# Neural-network predictions for possibly hypothetical materials (not first-principles results)

Ti-Nb-Al-Zn compound Ti₁₄Nb₈AlZn₇ in P4/nmm, #129 by ML-r2SCAN meta-GGA → shear elastic modulus 43.5 GPa
CuAl₂/InGaP₂(001) interface by ML-r2SCAN with HSE06 band edges (remark: this method failed a lab check) → n-type Schottky barrier 0.76 eV
strontium lutetium silver sulfide SrLuAgS₃ in C2/m, #12, at 300 K by ML-r2SCAN meta-GGA → isotope-pure lattice thermal conductivity (LTC) 1.28 W/mK
Mn-Ga-Au compound Mn₃Ga₈Au₄ in R3m, #160 by ML-r2SCAN meta-GGA → E_f -0.15 eV/atom
Pd, dilute Sc solute by ML-r2SCAN meta-GGA → impurity solution energy relative to its pure element -3.69 eV
Lu₃ONSe₂ in C2/m, #12 by ML-r2SCAN meta-GGA → B0 90 GPa
magnesium nickel sulfide MgNi₂S₃ in Immm, #71, (103)-oriented surface by ML-r2SCAN meta-GGA → surface energy γ 0.61 J/m²
strontium tin oxide Sr₃Sn₂O₇ in I4/mmm, #139, neutral V_Sn center, Sn-rich by ML-r2SCAN meta-GGA → E_form 10.22 eV
Cd(0001) in contact with ZrSiO₄(101) (zircon structure) by ML-r2SCAN+rVV10 with HSE06 band edges → n-type Schottky barrier 2.61 eV
83HfO₂–12.9Nb₂O₅–4.1Ta₂O₅ glass (mol%) by ML-r2SCAN with HSE06's shift (remark: a learned potential made the glass; this method failed a lab check) → estimated Tauc band gap 4.39 eV
AgGaSi₂S₆ in C2/c, #15 by ML-r2SCAN meta-GGA → hole mass 2.10 m_e
Re(0001) in contact with LaGaO₃(120) (orthorhombic perovskite structure) by ML-r2SCAN+rVV10 with HSE06 band edges → n-type Schottky barrier 2.26 eV
CaH₂(011) with a 1T'-MoTe₂(001) overlayer, coincidence cell 3 by ML-r2SCAN+rVV10 with HSE06 band edges (remark: this method failed a lab check) → n-type Schottky barrier 2.87 eV
RuSiO4 in Cmmm, interstitial O, in the growth that favours it most by ML-r2SCAN with HSE06 band edges (remark: further charges may be stable) → formation energy (EF = Eg/2) 4.82 eV
As₃₉Ge₃₃Te₂₈ glass by ML-r2SCAN+rVV10 (remark: a learned potential made the glass) → modulus of elasticity 32.0 GPa
calcium platinum gallium germanide Ca₂Pt₄GaGe₃ in P4̄m2, #115 by ML-r2SCAN meta-GGA → plasma frequency ωp 4.73 eV